Estimates for ideal, clean interfaces

Cmc21 Zn2PN3(100) on R-3m NaInSe2(10-14); estimated r2SCAN+rVV10; separation work: 0.62 J/m^2
orthorhombic FeAl6(001)/monoclinic PbTi3O7(001) junction; estimated r2SCAN+rVV10 (remark: this method failed a lab check: work of separation); separation work: 1.86 J/m^2
P63/mmc Ti2GaN(0001) on Pnnm InS(010); estimated r2SCAN+rVV10 (remark: this method failed a lab check: work of separation); separation work: 3.73 J/m^2
cubic ScB12(111)/cubic RuTe2(111) junction; estimated r2SCAN+rVV10 (remark: this method failed a lab check: work of separation); separation work: 2.33 J/m^2
Si-terminated RuSi(111) with a Rh(111) overlayer; estimated r2SCAN+rVV10 (remark: this method has passed no lab check, and failed one on pairs that react); ideal work of separation (W_sep): 4.61 J/m^2
orthorhombic ScGe(001)/tetragonal Ta2B(211) junction; estimated r2SCAN+rVV10; separation work: 3.07 J/m^2
cubic C(100)/cubic MgAl2O4(100) junction; estimated r2SCAN+rVV10; separation work: 2.42 J/m^2
rhombohedral Ni3C(10-14)/hexagonal Ti(10-10) junction; estimated r2SCAN+rVV10; separation work: 5.76 J/m^2
cubic LuPd(111)/cubic Sc3InN(111) junction; estimated r2SCAN+rVV10; separation work: 2.71 J/m^2
Pbam Ti9Se2(100) on Fd-3m LaNi2(100); estimated r2SCAN+rVV10; separation work: 3.36 J/m^2
I-42m Cu2ZnGeSe4(001) on P4/nmm SnO(001); estimated r2SCAN+rVV10; separation work: 0.68 J/m^2
orthorhombic PtGe2(101)/hexagonal Ta2GaC(0001) junction; estimated r2SCAN+rVV10; separation work: 3.86 J/m^2
monoclinic MoO2(010)/tetragonal RbAgO(101) junction; estimated r2SCAN+rVV10 (remark: this method failed a lab check: work of separation); separation work: 0.45 J/m^2
Pa-3 RuTe2(111) on R-3m TlBiTe2(0001); estimated r2SCAN+rVV10; separation work: 0.67 J/m^2
P-3m1 SiTe2(10-10) on P213 RhSi(100); estimated r2SCAN+rVV10; separation work: 0.97 J/m^2
CuAu(101) on NiSi(011) (MnP structure); estimated r2SCAN+rVV10 (remark: this method has passed no lab check, and failed one on pairs that react); ideal work of separation (W_sep): 2.61 J/m^2
CsCl-type ErMg(111)/ε-Ni3N(0001) junction; estimated r2SCAN+rVV10; separation work: 3.86 J/m^2
cubic TiRu(100)/cubic TiPtSn(100) junction; estimated r2SCAN+rVV10 (remark: this method failed a lab check: work of separation); separation work: 3.4 J/m^2
hexagonal ScB2(0001)/B2 LiTl(110) junction; estimated r2SCAN+rVV10; separation work: 2.69 J/m^2
trigonal Ti3O(0001)/monoclinic TiS3(001) junction; estimated r2SCAN+rVV10 (remark: this method failed a lab check: work of separation); separation work: 4.77 J/m^2
FeSi-type PdGa(110)/hexagonal BaAgSb(10-10) junction; estimated r2SCAN+rVV10 (remark: this method failed a lab check: work of separation); separation work: 1.41 J/m^2
Pnma PdGe(101) on Cmcm TiSi2(010); estimated r2SCAN+rVV10; separation work: 2.74 J/m^2
tetragonal NbP(101)/orthorhombic NiSi(001) junction; estimated r2SCAN+rVV10; separation work: 3.01 J/m^2
F-43m ScNiSb(110) on R-3c NdAlO3(11-20); estimated r2SCAN+rVV10; separation work: 1.41 J/m^2
R-3m Ba3As2O8(01-12) on P-4m2 AlGaAs2(100) [zincblende (110)]; estimated r2SCAN+rVV10; separation work: 1.32 J/m^2
tetragonal WB(001)/cubic ZrIr3(100) junction; estimated r2SCAN+rVV10; separation work: 5.39 J/m^2
trigonal HfS2(0001)/tetragonal Li2CN2(101) junction; estimated r2SCAN+rVV10; separation work: 0.38 J/m^2
bct In(101)/rhombohedral TlBiTe2(0001) junction; estimated r2SCAN+rVV10 (remark: this method failed a lab check: work of separation); separation work: 0.53 J/m^2
tetragonal Nb3B2(110)/orthorhombic Na2PtO2(010) junction; estimated r2SCAN+rVV10 (remark: this method failed a lab check: work of separation); separation work: 2.11 J/m^2
Fm-3m TaC(100) on Pm-3m TiRe(100); estimated r2SCAN+rVV10; separation work: 6.81 J/m^2
P63/mmc Mg(0001) on I4/m Ti5Se4(100); estimated r2SCAN+rVV10; separation work: 0.62 J/m^2
cubic ZrIr3(100)/orthorhombic MoP2(010) junction; estimated r2SCAN+rVV10; separation work: 3.82 J/m^2